Estimated by a model fitted to DFT

Formula & Method & Remark & Work of separation [J m-2] \\
\hline
Fm-3m Au(111) on Pn-3m Ag2O(100) & estimated r2SCAN+rVV10 & this method failed a lab check: work of separation & 1.66 \\
P63/mcm Ta5N6 (0001) on a P-31c Ti3O (0001) substrate & estimated r2SCAN+rVV10 & - & 3.13 \\
I4/mmm Pa(110) on I-42d CuInSe2(101) & estimated r2SCAN+rVV10 & this method failed a lab check: work of separation & 2.62 \\
Fm-3m Ag (110) on a Fm-3m CsH (110) substrate & estimated r2SCAN+rVV10 & this method failed a lab check: work of separation & 0.86 \\
Fm-3m ScB12(100) on Fm-3m Cu(110) & estimated r2SCAN+rVV10 & - & 3.26 \\
Pnma MoGe2(001) on I41/amd CaCrO4(100) & estimated r2SCAN+rVV10 & this method failed a lab check: work of separation & 1.52 \\
Pnma SrY2O4 (100) on a P63/mmc MoSe2 (0001) substrate & estimated r2SCAN+rVV10 & - & 0.41 \\
F-43m ZnTe (111)A on a P-3m1 CaCd2As2 (0001) substrate & estimated r2SCAN+rVV10 & - & 0.28 \\
Pm-3m CsBr(110) on I4/mmm Sr4P2O(101) & estimated r2SCAN+rVV10 & - & 0.4 \\
Ir(111) on C-ended Ti3AlC(001) (antiperovskite structure) & estimated r2SCAN+rVV10 & this method has passed no lab check, and failed one on pairs that react & 4.6 \\
Fm-3m ZrC (100) on a Pnma Co2Si (001) substrate & estimated r2SCAN+rVV10 & - & 2.84 \\
I4/mcm Mo5Si3(100) on R-3m B(01-12) & estimated r2SCAN+rVV10 & this method failed a lab check: work of separation & 4.11 \\
Pm-3m YZn (110) on an I-42d CuBSe2 (101) substrate & estimated r2SCAN+rVV10 & this method failed a lab check: work of separation & 2.07 \\
I4/m Nb5Se4 (110) on an I4/mmm BaO2 (110) substrate & estimated r2SCAN+rVV10 & this method failed a lab check: work of separation & 1.61 \\
P63/mmc Ta4AlC3 (0001) on a P63/mmc Ti2InN (0001) substrate & estimated r2SCAN+rVV10 & - & 5.64 \\
P63/mmc Re (0001) on a Fd-3m Ge (111) substrate & estimated r2SCAN+rVV10 & this method failed a lab check: work of separation & 2.89 \\
Pmmn Cu3Al (100) on a P63/mmc Hf2S (0001) substrate & estimated r2SCAN+rVV10 & - & 3.7 \\
P6222 NbSi2(10-10) on I41/amd YSi2(001) & estimated r2SCAN+rVV10 & - & 2.6 \\
Pm-3m Sc3InN(100) on P-6m2 MoC(10-10) & estimated r2SCAN+rVV10 & - & 4.04 \\
P6/mmm ZrB2(11-20) on Pnnm CrB4(101) & estimated r2SCAN+rVV10 & - & 4.26 \\
I-42d CaGeN2 (110) on a Fd-3m Si (110) substrate & estimated r2SCAN+rVV10 & - & 2.04 \\
Pbam Ti9Se2 (010) on a Fm-3m KI (100) substrate & estimated r2SCAN+rVV10 & this method failed a lab check: work of separation & 0.53 \\
I41/a CaMoO4 (112) on a P63/mmc TlInS2 (0001) substrate & estimated r2SCAN+rVV10 & - & 0.28 \\
Im-3m Na(110) on C2/m CuAl(11-2) & estimated r2SCAN+rVV10 & - & 1.25 \\
Pm-3m TiRe (110) on a F-43m SiC (110) substrate & estimated r2SCAN+rVV10 & this method failed a lab check: work of separation & 5.7 \\
Li (110) bonded to NiSi (111) & estimated r2SCAN+rVV10 & this method has passed no lab check, and failed one on pairs that react & 2.21 \\
I4/mmm Tb2O2Te (103) on a C2 BaTi2O5 (10-1) substrate & estimated r2SCAN+rVV10 & - & 1.57 \\
RuAl (110) bonded to Sc2Si2O7 (110) & estimated r2SCAN+rVV10 & this method failed a lab check: a work of adhesion's change between two substrates & 1.1 \\
R-3c LaAlO3(11-20) on P2/c ScTaO4(110) & estimated r2SCAN+rVV10 & - & 2.08 \\
Fm-3m Cu (100) on a P-3m1 SrZn2P2 (0001) substrate & estimated r2SCAN+rVV10 & this method failed a lab check: work of separation & 1.74 \\
Cu (111) bonded to Mo2N (101) & estimated r2SCAN+rVV10 & this method has passed no lab check, and failed one on pairs that react & 2.81 \\
P42/nmc ZrO2 (100) on a Pnma AlO2H (100) substrate & estimated r2SCAN+rVV10 & - & 0.96 \\